Estimated by a model fitted to DFT

Within ML-HSE06, Al on B's site next to P on B's site in h-BN [P63/mmc] is found to have a binding energy of the complex formed via Al_B(0) + P_B(-1) → Al_B–P_B(-1) of 0.95 eV.
The F-on-O substitution in the first coordination shell of one Mn atom in place of a host Zn atom in wurtzite ZnO was studied in ML-predicted HSE06 (remark: shallow levels aren't counted), where its +2/+1 ionization level above the VBM equals 0.29 eV.
Within estimated HSE06, a complex of a single Sr atom replacing Hf and substitutional P on the Hf site at nearest-neighbour separation in monoclinic HfO2 is found to have a binding energy of the complex formed via P_Hf(-1) + Sr_Hf(-2) → P_Hf–Sr_Hf(-3) of 0.24 eV.
The nearest-neighbour configuration of Na at an interstitial site and a single H interstitial in α-quartz SiO2 [P3221] was studied in surrogate HSE06, where its binding energy of the pair in charge state +2 equals -1.13 eV.
Within estimated HSE06, Ge on the Si sublattice in the first coordination shell of interstitial Cr in 4H-SiC (remark: shallow levels aren't counted) is found to have a +2/+1 transition level relative to the CBM (downward) of 2.13 eV.
Within surrogate HSE06, In substituting for Zr directly beside Cd substituting for Zr in monoclinic ZrO2 is found to have a binding energy of the pair in charge state -1 of 0.52 eV.
Within surrogate HSE06, interstitial Li next to interstitial Si in diamond cubic Si [Fd-3m] (remark: shallow levels aren't counted) is found to have a (+1/0) level measured from the valence band maximum of 0.6 eV.
Interstitially diffusing Ti [+4] in GaN [P63mc] (wurtzite) was studied in estimated HSE06, where its hopping barrier for long-range diffusion equals 1.84 eV.
Within ML-predicted HSE06, O on N's site next to Te on N's site in wurtzite AlN (remark: shallow levels aren't counted) is found to have an energy of the +2/0 transition above the valence band top of 4.24 eV.
Within surrogate HSE06, the Be_Ti-Hf_Ti pair in rutile TiO2 (remark: shallow levels aren't counted) is found to have a position of the 0/-2 level above the VBM of 0.69 eV.
Within surrogate HSE06, Ga at a site normally held by Al adjacent to C at an interstitial site in α-Al2O3 is found to have an equilibrium binding energy at the valence band's top of -0.02 eV.
Within ML-HSE06, migration of interstitial Co in CdTe [F-43m] (zinc-blende, charge +1) is found to have a rate-limiting migration barrier of 0.51 eV.